crystal; method; remark; ideal work of separation (W_sep) [J/m^2]
Pt₃Ge₂ (100) (Pnma)/CdSe (101̄0) (P6₃mc) junction; ML-r2SCAN+rVV10; this method failed a lab check; 1.24
MoO₂ (100) (P4₂/mnm)/Ta₃N₅ (110) (Cmcm) junction; ML-r2SCAN+rVV10; this method failed a lab check; 1.18
Rb₂P₃ (001) (Fmmm)/CaSe (100) (Fm3̄m) junction; ML-r2SCAN+rVV10; this method failed a lab check; 0.16
SiO₂ (100) (P4₁2₁2)/Sc₅Si₃ (101̄0) (P6₃/mcm) junction; ML-r2SCAN+rVV10; this method failed a lab check; 3.45
Ga₂O₃ (100) (C2/m)/SrCN₂ (011̄2) (R3̄m) junction; ML-r2SCAN+rVV10; this method failed a lab check; 0.85
Pd₃Sn (100) (Pm3̄m)/ZrCoBi (110) (F4̄3m) junction; ML-r2SCAN+rVV10; this method failed a lab check; 3.26
Ti₃Al (0001) (P6₃/mmc)/Co₂MnSi (110) (Fm3̄m) junction; ML-r2SCAN+rVV10; this method failed a lab check; 4.69
CaF₂ (111) (Fm3̄m)/MoP (101̄1) (P6̄m2) junction, fit 3; ML-r2SCAN+rVV10; this method failed a lab check; 0.73
F-43m InSb(110) on F-43m InAs(110); ML-r2SCAN+rVV10; this method failed a lab check; 1.08
YSi₂ (103) (I4₁/amd)/SnO₂ (101) (P4₂/mnm) junction; ML-r2SCAN+rVV10; this method failed a lab check; 2.18
TiS₂ (0001) (P3̄m1)/Pd₄Se (110) (P4̄2₁c) junction; ML-r2SCAN+rVV10; this method failed a lab check; 1.70
IrO₂ (110) (P4₂/mnm)/Ru (0001) (P6₃/mmc) junction; ML-r2SCAN+rVV10; this method failed a lab check; 3.17
Ta₂O₅ (100) (C2/c)/Zn₂SnO₄ (100) (Imma) [spinel (110)] junction; ML-r2SCAN+rVV10; this method failed a lab check; 1.58
PbClF (001) (P4/nmm)/MoB₂ (101̄1) (R3̄m) junction; ML-r2SCAN+rVV10; this method failed a lab check; 0.83
Cu (111) (Fm3̄m)/BrNbO₃ (112̄0) (R3c) junction; ML-r2SCAN+rVV10; this method failed a lab check; 0.92
PbTi₃O₇ (100) (P2₁/m)/Dy₂O₃ (110) (Ia3̄) junction; ML-r2SCAN+rVV10; this method failed a lab check; 1.63